ML estimates for real and hypothetical materials

We ran ML-r2SCANh on a neutral missing O atom (v_O) in Al3Ag3Pb6O14 [P-42_1m, no. 113] (under oxygen-rich conditions) and found that its formation energy E_f is 1.40 eV.
When a neutral missing C atom (v_C) in Zr4InC2Te [P-6m2, no. 187] (under carbon-rich conditions) is calculated with ML-DFT-r2SCAN, the formation energy E_f is 3.31 eV.
When a neutral missing N atom (v_N) in Sr2FeN3 [P-1, no. 2] (under nitrogen-rich conditions) is calculated with ML-DFT-r2SCAN, the formation energy E_f is 1.19 eV.
When a neutral N vacancy in Li2ScTiN3 [P2/m] (N-rich) is calculated with ML-DFT-r2SCAN, the formation energy E_f is 3.31 eV.
We ran ML-r2SCAN+rVV10 on a neutral missing Si atom (v_Si) in SnGeSiS6 [P1, no. 1] (under silicon-rich conditions) and found that its formation energy E_f is 3.08 eV.
When a neutral Sc vacancy in ScCuGe [P-62m] (Sc-rich) is calculated with ML-DFT-r2SCAN, the formation energy E_f is 3.38 eV.
When a neutral missing Ge atom (v_Ge) in Sc2CuGe2 [C2/m, no. 12] (under germanium-rich conditions) is calculated with ML-DFT-r2SCAN, the formation energy E_f is 2.08 eV.
When a neutral missing Ta atom (v_Ta) in TaNiSi [Ima2, no. 46] (under tantalum-rich conditions) is calculated with ML-DFT-r2SCAN, the formation energy E_f is 2.35 eV.
When a neutral missing O atom (v_O) in B2O3 [Cc, no. 9] (under oxygen-rich conditions) is calculated with ML-DFT-r2SCAN, the formation energy E_f is 6.70 eV.
We ran ML-DFT-r2SCAN on a neutral missing Ti atom (v_Ti) in TiZrO4 [P-1, no. 2] (under titanium-rich conditions) and found that its formation energy E_f is 14.13 eV.
We ran ML-r2SCAN+U on a neutral missing O atom (v_O) in Cu3ScO6 [Ia-3, no. 206] (under oxygen-rich conditions) and found that its formation energy E_f is 0.67 eV.
When a neutral missing Ag atom (v_Ag) in AgCaInSe3 [Cm, no. 8] (under silver-rich conditions) is calculated with ML-r2SCAN+rVV10, the formation energy E_f is 0.44 eV.